# Properties predicted by machine learning for known or invented materials (not calculations)

Task: estimate the ML-HSE result for C replacing N (C_N) in ordered Sr0.5Ca0.5Be2N2 [P-3m1, No. 164] (remark: further charges may be stable).
Answer: transition level above valence band (0/-1) 1.1 eV

Q: What does ML-r2SCAN+U give for Ca8Co15AlO24(O2)8 [Pm]?
A: The shear modulus is 47 GPa.